Estimated by a model fitted to DFT

When the iron-calcium pair (Fe<sub>i</sub>–Ca<sub>Hf</sub>) in ferroelectric orthorhombic HfO<sub>2</sub> is calculated with surrogate HSE (remark: shallow levels aren't counted), the transition level above valence band (+3/+2) is 0.4 eV.
When the tellurium-lanthanum pair (TeN–LaGa) in wurtzite GaN is calculated with ML-predicted HSE (remark: shallow levels aren't counted), the transition level above valence band (+2/+1) is 0.41 eV.